Estimates, from a fitted model

For each compound: ML-estimated formation enthalpy [eV/atom]; ML-estimated room-temperature thermal conductivity [W/mK]; ML-estimated atomic volume Ω [Å³/atom]; ML-estimated modulus of compression [GPa]
CdZrO3: -2.8 5.2 12.91 160
Hg2Sb6: 0.01 8.5 28.8 42
DyO2: -3.4 5.2 12.64 180
Er1.63RhMg3.37: -0.38 25.2 22.2 60
Ge2B: 0.06 31.4 15.08 100
CdCs4Br6: -1.9 0.391 40.3 12
CsCu2Se2: -0.64 2.86 24.3 34
Br6I2K3NdRb2: -2.0 0.478 39.8 13
scandium monoxide (ScO): -3.2 36.9 11.30 170
Ca4HBr2KO4 (P1, triclinic): -2.7 2.33 18.44 45
Al0.59Ga1.41O3: -2.6 9.8 9.93 190
CeB3: -0.64 23.3 11.95 160
NiH4(BrO)2: -0.9 2.07 13.39 24
FeHO: -1.0 4.53 8.75 80
Mn2CeS6: -1.2 2.40 20.2 56
MgYbKS3: -1.9 2.12 23.9 41
Sb8S9: -0.28 1.36 25.3 27
SrMgSi2O6: -3.3 4.24 11.64 100
Co0.99V0.01S0.89: -0.52 8.1 14.30 110
HfKF5: -3.8 1.90 14.52 38
yttrium oxybromide (YOBr): -3.3 3.88 20.2 43
PAg: -0.02 1.42 19.16 65
Ta2Li10NaN7: -0.9 3.52 10.50 76
Pr(AsF6)F2: -3.0 1.40 14.93 29